Estimates for ideal, clean interfaces

{"compound": "Fm-3m Pd(111) on I41/amd WB(001)", "method": "ML-estimated r2SCAN+rVV10", "W_sep [J m⁻²]": 4.33}